A (001)-oriented surface of TlAlSe3 (space group I41/amd, no. 141) was studied in ML-r2SCAN+rVV10, where its ionization potential equals 5.37 eV.
Within ML-DFT-r2SCAN, the (001) surface of CaCo2GeS4 (space group I-42m) is found to have an ionization potential of 5.32 eV.
Within ML-DFT-r2SCAN, a (001)-oriented surface of CeHfO4 (space group I41/a, no. 88) is found to have an ionization potential of 7.11 eV.
A (100)-oriented surface of YIn2O3F3 (space group Pbcm, no. 57) was studied in ML-r2SCAN+rVV10, where its ionization potential equals 7.07 eV.
Within ML-DFT-r2SCAN, a (1-10)-oriented surface of Gd8Al7SiO24 (space group P-1, no. 2) is found to have an ionization potential of 3.36 eV.
Within ML-DFT-r2SCAN, the (120) surface of Ni8Ga7RhO16 (space group C2/m) is found to have an ionization potential of 4.12 eV.
The (01-1) surface of KLiCuSi4O10 (space group P-1) was studied in ML-DFT-r2SCAN, where its ionization potential equals 5.50 eV.
Within ML-r2SCAN+U, the (001) surface of PbB2O4 (space group Pbcn) is found to have an ionization potential of 5.63 eV.
The (010) surface of FeTa2S6 (space group Cm) was studied in ML-r2SCAN+rVV10, where its ionization potential equals 5.53 eV.
The (331) surface of AgBr (space group Fm-3m) was studied in ML-r2SCAN+rVV10, where its ionization potential equals 5.99 eV.
Within ML-DFT-r2SCAN, a (10-14)-oriented surface of Bi2C3Te6 (space group R-3c, no. 167) is found to have an ionization potential of 5.00 eV.
Within ML-r2SCAN+rVV10, a (001)-oriented surface of Cs2Pd3Se4 (space group Fmmm, no. 69) is found to have an ionization potential of 3.59 eV.
Within ML-DFT-r2SCAN, a (0001)-oriented surface of RbNbN2 (space group P63/mmc, no. 194) is found to have an ionization potential of 1.33 eV.
Within ML-r2SCAN+U+rVV10, a (011)-oriented surface of double perovskite Ca2NiWO6 is found to have an ionization potential of 5.30 eV.
Within ML-r2SCAN+D4, the (013) surface of La2ThS5 (space group Pnma) is found to have an ionization potential of 5.58 eV.
A (100)-oriented surface of Zn3CuBi5S11 (space group C2, no. 5) was studied in ML-r2SCAN+rVV10, where its ionization potential equals 4.95 eV.
The (100) surface of KGa(SeO4)2 (space group C2/m) was studied in ML-DFT-r2SCAN, where its ionization potential equals 8.31 eV.
Within ML-DFT-r2SCAN, a (11-1)-oriented surface of Cs3AlP2 (space group C2/c, no. 15) is found to have an ionization potential of 1.95 eV.
A (0001)-oriented surface of Al3IrTe6 (space group P-31c, no. 163) was studied in ML-r2SCAN+rVV10, where its ionization potential equals 5.01 eV.
A (110)-oriented surface of ZrPb2O6 (space group Pbcn, no. 60) was studied in ML-DFT-r2SCAN, where its ionization potential equals 7.08 eV.
A (001)-oriented surface of ordered Sr0.5Ca0.5Mg2O3 (space group P2/c, no. 13) was studied in ML-DFT-r2SCAN, where its ionization potential equals 4.17 eV.
A (510)-oriented surface of Sn2HgSe3 (space group Cmc21, no. 36) was studied in ML-DFT-r2SCAN, where its ionization potential equals 5.01 eV.
Within ML-DFT-r2SCAN, a (10-17)-oriented surface of CsLuO2 (space group R-3m, no. 166) is found to have an ionization potential of 2.61 eV.
The (22-1) surface of Li(H2S)(SeH) (space group C2/m) was studied in ML-r2SCAN+rVV10, where its ionization potential equals 5.86 eV.